Output of a DFT surrogate for known or invented materials (not calculations)

Q: What does ML-r²SCAN+rVV10 give for double-layer Ni(SH)2 (remark: this method failed a lab check)?
A: The work of separation W_sep is 0.445 J/m^2.

Task: estimate the ML-r²SCAN with HSE06 band edges result for Sr on Bi's site in LuBiO3 in Pnma (in the growth that favours it most) (remark: further charges may be stable).
Answer: defect formation energy at mid-gap -0.59 eV